Estimated by a model fitted to DFT

| compound | method | remark | work of separation [J/m²] |
|---|---|---|---|
| calcium(111)/Gd3BiO3(001) junction | ML-r²SCAN+rVV10 | this method failed a lab check: work of separation | 1.7 |
| pentamolybdenum trisilicide (110)/RbSmO2(10-14) junction | ML-r²SCAN+rVV10 | this method failed a lab check: work of separation | 1.3 |
| tantalum monoboride (001)/thulium(0001) junction | ML-r²SCAN+rVV10 | - | 3.8 |
| tungsten mononitride (10-10)/Ba5Ta4O15(0001) junction | ML-r²SCAN+rVV10 | this method failed a lab check: work of separation | 0.6 |